Estimates from a network trained on simulations for known or invented materials (not first-principles results):

K₆Se₄Sn in P6₃mc, no. 186, (10-12) slab, from the bulk band edges by ML-hybrid DFT (HSE06) → ionization energy 2.87 eV
La₂STe₂ in Pnma, no. 62, (1 0 0) slab, from the bulk band edges by ML-hybrid DFT (HSE06) → ionization energy 5.47 eV
CuGe₂O₆Sr in C2/c, no. 15, (1 1 -1) slab, from the bulk band edges by ML-r2SCAN+U → ionization energy 6.13 eV
HfO₄Sr₂ in I4/mmm, no. 139, (3 0 1) slab, from the bulk band edges by ML-DFT (r2SCAN) → ionization energy 5.30 eV
EuI₂ in Pnma, no. 62, (1 0 3) slab, from the bulk band edges by ML-hybrid DFT (HSE06) → ionization energy 5.37 eV
ordered Cd₀.₂₅Mg₀.₇₅Se in Pmmn, no. 59, (0 2 1) slab, from the bulk band edges by ML-r2SCAN+rVV10 → ionization energy 6.34 eV
AgBiI4 in P2/c, (010) surface, from the bulk band edges by ML-hybrid DFT (HSE06) → ionization energy 6.46 eV
CoMnO₆Y₂ in R-3, no. 148, (0001) slab, from the bulk band edges by ML-hybrid DFT (HSE06) → ionization energy 5.29 eV
DySe₂Tl in R-3m, no. 166, (0001) slab, from the bulk band edges by ML-r2SCAN+rVV10 (remark: 4f levels left out) → ionization energy 3.66 eV
BaBe₂Se₂SiTe₂ in C2, no. 5, (1 0 0) slab, from the bulk band edges by ML-r2SCAN+rVV10 → ionization energy 4.62 eV
AlBSb₂ in R3m, no. 160, (11-20) slab, from the bulk band edges by ML-r2SCAN+rVV10 → ionization energy 4.67 eV
NdSb₂Te₇Tl in P2₁/c, no. 14, (1 0 0) slab, from the bulk band edges by ML-hybrid DFT (HSE06) (remark: 4f levels left out) → ionization energy 4.82 eV
SbSeTe in C2/m, no. 12, (2 0 -1) slab, from the bulk band edges by ML-r2SCAN+rVV10 → ionization energy 4.71 eV
Mg₂N₂Sr in P-3m1, no. 164, (0001) slab, from the bulk band edges by ML-hybrid DFT (HSE06) → ionization energy 3.60 eV
Bi₂BrO₄Yb in P4/mmm, no. 123, (1 0 2) slab, from the bulk band edges by ML-DFT (r2SCAN) → ionization energy 5.81 eV
Gd₂O₆Sr₃ in C2, no. 5, (2 0 -1) slab, from the bulk band edges by ML-DFT (r2SCAN) → ionization energy 4.42 eV
Ag₂AsBS₄ in Pmn2₁, no. 31, (0 1 0) slab, from the bulk band edges by ML-hybrid DFT (HSE06) → ionization energy 5.86 eV
SrCa2Mg3P6O21 in P-1, (010) surface, from the bulk band edges by ML-DFT (r2SCAN) → ionization energy 7.64 eV
Cu₄I₂O in Ccce, no. 68, (1 1 0) slab, from the bulk band edges by ML-r2SCAN+rVV10 → ionization energy 4.84 eV
Cs₂Te in P6₃/mmc, no. 194, (21-30) slab, from the bulk band edges by ML-hybrid DFT (HSE06) → ionization energy 3.41 eV
O₆Sn₂SrZn in P1, no. 1, (1 -1 0) slab, from the bulk band edges by ML-hybrid DFT (HSE06) → ionization energy 7.24 eV
Ba₃Bi₂PtSr in Immm, no. 71, (0 1 0) slab, from the bulk band edges by ML-hybrid DFT (HSE06) → ionization energy 2.93 eV
LiScGeO4 in P4122, (001) surface, from the bulk band edges by ML-hybrid DFT (HSE06) → ionization energy 7.49 eV
C₄H₈N₆ in P2₁/c, no. 14, (1 1 1) slab, from the bulk band edges by ML-r2SCAN+rVV10 → ionization energy 6.29 eV